# Machine-learning estimates for materials that may not exist (not calculations)

When rhombohedral Ge<sub>2</sub>SiI<sub>6</sub> in R-3, No. 148 is calculated with ML-r²SCAN+rVV10, the Debye temperature is 140 K.
When orthorhombic LiScO<sub>2</sub> in Pnma, No. 62 is calculated with ML-DFT-r2SCAN, the Debye temperature is 749 K.
When tetragonal Sr<sub>2</sub>Ag<sub>3</sub>AuAl<sub>4</sub> in P-4m2, No. 115 is calculated with ML-DFT-r2SCAN, the Debye temperature is 244 K.
We ran ML-r²SCAN+rVV10 on trigonal BaSr<sub>5</sub>As<sub>4</sub> in P31m, No. 157 and found that its Debye temperature is 198 K.
When monoclinic CuSn<sub>2</sub>Zn<sub>4</sub> in C2, No. 5 is calculated with ML-DFT-r2SCAN, the Debye temperature is 249 K.
We ran ML-DFT-r2SCAN on tetragonal TeMgPdSi<sub>2</sub> in I-4m2, No. 119 and found that its Debye temperature is 292 K.
We ran ML-DFT-r2SCAN on monoclinic YCo<sub>2</sub>GeN in Pc, No. 7 and found that its Debye temperature is 442 K.
When InAgB4 in Cm is calculated with ML-DFT-r2SCAN, the Debye temperature is 464 K.
We ran ML-DFT-r2SCAN on Sr2AsO3N in Pm and found that its Debye temperature is 372 K.
When tetragonal TiZnGaSi in P4/nmm, No. 129 is calculated with ML-DFT-r2SCAN, the Debye temperature is 486 K.
We ran ML-r²SCAN+rVV10 on monoclinic K<sub>2</sub>Cd<sub>6</sub>Ga<sub>3</sub>P<sub>3</sub>At<sub>3</sub> in C2, No. 5 and found that its Debye temperature is 172 K.
We ran ML-DFT-r2SCAN on monoclinic MgAgScSe<sub>3</sub> in P2<sub>1</sub>/m, No. 11 and found that its Debye temperature is 238 K.
We ran ML-DFT-r2SCAN on monoclinic LaSiF<sub>7</sub> in P2<sub>1</sub>/m, No. 11 and found that its Debye temperature is 368 K.
When tetragonal Li<sub>5</sub>MgIn<sub>2</sub> in P4<sub>2</sub>/mcm, No. 132 is calculated with ML-DFT-r2SCAN, the Debye temperature is 337 K.
When SrCa3Te4 in Cmmm is calculated with ML-r²SCAN+rVV10, the Debye temperature is 248 K.
When monoclinic LiCoW<sub>2</sub>O<sub>8</sub> in C2/c, No. 15 is calculated with ML-r²SCAN+U, the Debye temperature is 457 K.
We ran ML-DFT-r2SCAN on orthorhombic Sr<sub>3</sub>Al<sub>2</sub>Sn<sub>2</sub> in Immm, No. 71 and found that its Debye temperature is 273 K.
We ran ML-DFT-r2SCAN on tetragonal TiNbIr<sub>2</sub> in P4/mmm, No. 123 and found that its Debye temperature is 371 K.
We ran ML-DFT-r2SCAN on monoclinic LaY<sub>3</sub>S<sub>6</sub> in P2<sub>1</sub>/m, No. 11 and found that its Debye temperature is 340 K.
When tetragonal VIr<sub>2</sub>Zn in P4/mmm, No. 123 is calculated with ML-DFT-r2SCAN, the Debye temperature is 374 K.
When hexagonal Sc<sub>3</sub>RhPdNiGa<sub>3</sub> in P-6, No. 174 is calculated with ML-DFT-r2SCAN, the Debye temperature is 321 K.
When hexagonal YW<sub>6</sub>Sn<sub>6</sub> in P6/mmm, No. 191 is calculated with ML-DFT-r2SCAN, the Debye temperature is 333 K.
We ran ML-r²SCAN+U on rhombohedral Y<sub>3</sub>FeTi<sub>4</sub>O<sub>14</sub> in R-3m, No. 166 and found that its Debye temperature is 693 K.
We ran ML-DFT-r2SCAN on tetragonal La<sub>5</sub>Zn<sub>3</sub> in P4/mmm, No. 123 and found that its Debye temperature is 206 K.
When tetragonal Sr<sub>3</sub>Pd<sub>2</sub>Pt<sub>5</sub>F<sub>25</sub> in I-42m, No. 121 is calculated with ML-DFT-r2SCAN, the Debye temperature is 224 K.
When Sc4Te3S3 in R-3 is calculated with ML-DFT-r2SCAN, the Debye temperature is 290 K.
When Sr6Mg3Te4Pd3W2 in P3m1 is calculated with ML-r²SCAN+rVV10, the Debye temperature is 223 K.
When tetragonal Al<sub>7</sub>Zr in I4/mmm, No. 139 is calculated with ML-DFT-r2SCAN, the Debye temperature is 446 K.
We ran ML-DFT-r2SCAN on orthorhombic Fe<sub>3</sub>V<sub>2</sub>Ga<sub>2</sub> in Fddd, No. 70 and found that its Debye temperature is 432 K.
We ran ML-DFT-r2SCAN on hexagonal CaNi<sub>6</sub>Sn in P-6m2, No. 187 and found that its Debye temperature is 379 K.
When trigonal Ir<sub>2</sub>NbAl in P-3m1, No. 164 is calculated with ML-DFT-r2SCAN, the Debye temperature is 366 K.
When orthorhombic Sr<sub>3</sub>TaP<sub>3</sub>O in Pnma, No. 62 is calculated with ML-r²SCAN+rVV10, the Debye temperature is 267 K.